Predictions of a model fitted to DFT for possibly hypothetical materials:

In3Hf4N4 in I4/mcm, (1 0 3) face
functional: ML-r2SCAN
surface energy γ: 1.21 J/m^2

Mg25.2Ga25.2O22.3N27.2 glass
functional: ML-r2SCAN with HSE06's shift
remark: a learned potential made the glass; this method failed a lab check
predicted Tauc gap energy E_T: 2.71 eV

Si(110)/ScSb interface
functional: ML-r2SCAN
specific interface energy γ_i: 0.93 J/m^2

β-Ga2O3(-201)/Na interface
functional: ML-r2SCAN
specific interface energy γ_i: -2.64 J/m^2

Pd2HfO6 in C2/m
functional: ML-r2SCAN
conduction-band effective mass: 1.16 m₀

magnesium-tellurium-sulfur glass (25 at.% Mg, 20 at.% Te and 55 at.% S)
functional: ML-r2SCAN with HSE06's shift
remark: a learned potential made the glass; this method failed a lab check
predicted Tauc gap energy E_T: 1.54 eV

Hf4Gd2CaO12 in Cmcm
functional: ML-r2SCAN+rVV10
E_f: -3.79 eV atom⁻¹

Hg0.25Zn0.75S0.125Te0.875/Al0.875Ga0.125As0.0625Sb0.9375 heterojunction, coherently strained to (110)-oriented ZnTe
functional: ML-HSE06+SOC
remark: this method failed a lab check
CBO (Al0.875Ga0.125As0.0625Sb0.9375 − Hg0.25Zn0.75S0.125Te0.875): 0.51 eV

C15H11NPd4S in P-1
functional: ML-r2SCAN+rVV10
conduction-band effective mass: 3.4 m₀

Zr2Sb in P-3m1
functional: ML-r2SCAN
incompressibility: 109 GPa

BaLaCa3 in Cmcm
functional: ML-r2SCAN
intraband plasma frequency: 1.50 eV

La3Au on an amorphous HfO2 substrate, interfacial oxygen 2 nm⁻²
functional: ML-r2SCAN
remark: a learned potential made the glass; this method failed a lab check
effective work function: 3.30 eV

Bi6Mg4Y3CaSb2 in Cmcm
functional: ML-r2SCAN
E_f: -0.72 eV atom⁻¹

ScPCo2 in Fm-3m, (100) surface
functional: ML-PBEsol
work function Φ: 3.89 eV

Sn22.7Te7.3Zr3.3O66.7 glass
functional: ML-r2SCAN with HSE06's shift
remark: a learned potential made the glass; this method failed a lab check
predicted Tauc gap energy E_T: 3.02 eV

SrTa3Be4Zn2Au in P-3m1
functional: ML-r2SCAN
E_f: -0.14 eV atom⁻¹